Estimated by a model fitted to DFT

Task: estimate the surrogate r2SCAN+rVV10 result for rhombohedral B₆As(101̄1) on a rhombohedral Ba₂BiSbO₆(112̄0) substrate.
Answer: separation work 2.6 J/m2

Q: What does surrogate r2SCAN+rVV10 give for cubic AlAs(110) on a tetragonal Sr₂TiO₄(001) substrate?
A: The separation work is 1.1 J/m2.

Q: What does surrogate r2SCAN+rVV10 give for Im-3m Ta(110) on Fm-3m CaO(100) (remark: this method failed a lab check: work of separation)?
A: The separation work is 1.3 J/m2.

Task: estimate the surrogate r2SCAN+rVV10 result for fcc Au(110) on a tetragonal CoPt(001) substrate.
Answer: separation work 3.2 J/m2